Machine-learning estimates for real and hypothetical materials

With ML-rev-vdW-DF2, we obtain for Ta$_{2}$Mg$_{5}$CaO$_{2}$N$_{6}$ (No. 69) a predicted band gap of 0.9 eV.